Estimates, from a fitted model

Columns: ML-estimated average atomic volume [Å³]; ML-estimated Debye temperature [K]
As5CCs = 29.0, 144
Sr6Nb9S22O2 (R-3) = 21.1, 293
CdNiSe2O6 = 13.33, 335
CeCd0.7Sb1.9As0.1 = 27.9, 208
Na2TaSO4F3 = 13.98, 288
Te8N5 = 22.8, 171
ReAsSe = 18.65, 286
ZnH8P4Cl2 = 14.53, 258
Na2Cu3P4O12 = 12.28, 382
IrS2O8 (Pbam) = 13.02, 305
Cs3Re3S4Cl4 = 29.8, 133
Sr4GaB10H7O24 = 9.86, 449
BaSc2Te4 (Pnma) = 31.7, 207
BaYb2Ge3O10 = 14.00, 381
In7Pt2.76Pd0.24 = 20.9, 238
K2MnGaF7 = 14.44, 385
Rb2Be5P4 (Cmcm) = 18.04, 449
Cs2GeH6 (Fm-3m) = 19.16, 167
PrInPt = 22.8, 202
B4.75Al0.25F6 = 12.42, 287
CeGa2Ni = 18.94, 278
K2SbAsO6 = 15.12, 366
Lu0.9La0.1PO4 = 11.87, 477
SnC2O2N2 = 15.67, 219
CaNa2H2Mo2O9 = 13.12, 372
OSe2Sm2 = 22.3, 253
NaBeP = 17.20, 517
AgCdIr2 = 15.94, 234
NaRbI2 = 41.8, 126
Mn2Bi4TeRu4O20 = 12.24, 363
Ca2BiSbO6 = 13.72, 426
Ba3As6N8O6 = 15.66, 335